Machine-learning estimates, not calculations

Task: estimate the estimated r²SCAN+rVV10 result for orthorhombic ScGe₂ (021) on tetragonal BaO₂ (001) (remark: this method failed a lab check: work of separation).
Answer: ideal work of separation (W_sep) 1.03 J/m²

Task: estimate the estimated r²SCAN+rVV10 result for tetragonal Ba₄As₂O (110) on tetragonal SnO₂ (110).
Answer: ideal work of separation (W_sep) 1.09 J/m²